Read every value below as a machine-learned estimate of what the stated method would give, not as a calculation or measurement. Some random noise has been added.

With the estimated HSE06 functional, the interstitial trapping energy (energy before capture minus energy after, neutral charge states throughout) for the defect in germanium made by adding Li at an interstitial site to a vacancy decorated with two B on adjacent substitutional sites works out to 2.2 eV.
This section concerns the Nb_i defect and a single Zn interstitial on neighbouring sites in SiGe (remark: all defects neutral), whose binding energy in estimated HSE06 is 1.2 eV.
Using estimated HSE06, we find that the attachment energy (one extra neutral interstitial joining a neutral cluster, positive if bound) for one S atom in an interstitial position attached to the Zn3V complex in silicon is 5.56 eV.
With exchange and correlation described by estimated HSE06, the defect-pair binding energy for substitutional Co on the Si site paired with substitutional Sr on the Ge site at nearest-neighbour distance in SiGe (F-43m) (remark: all defects neutral) is 1.7 eV.
Estimated HSE06 | the W interstitial attached to a monovacancy with four P substituted in its first shell in silicon | sequential binding energy (energy with which the preformed neutral cluster holds one further neutral interstitial) | 1.70 eV
According to estimated HSE06, the trap binding energy (last interstitial only, all species neutral, positive if trapped) for interstitial Zr held at a dopant-vacancy complex of composition Be3V in germanium equals 2.78 eV.
The estimated HSE06 number for the binding energy (energy released when two neutral defects form a neutral pair) of Cd on the Si sublattice next to substitutional Sb in Si (Fd-3m) is 1.2 eV.
For an extra Ag atom between lattice sites as a nearest neighbour of the Pt-on-Ge substitution in germanium, we find the estimated HSE06 neutral-pair binding energy to be 1.2 eV.
With the estimated HSE06 functional, the sequential binding energy (energy with which the preformed neutral cluster holds one further neutral interstitial) for the defect in Si (Fd-3m) made by adding the Hf interstitial to a dopant-vacancy complex of composition As3V works out to about 2.4 eV.
If estimated HSE06 is used for the dopant-decorated vacancy SnSV in germanium (remark: all defects neutral), the resulting cumulative binding energy is 2.8 eV.
